# A fitted model's guesses for real and hypothetical materials

ML-DFT (r2SCAN) gives GdBi9Mo2O21 (space group P2/m) (remark: without LO-TO splitting) a top optical phonon of 845 cm⁻¹.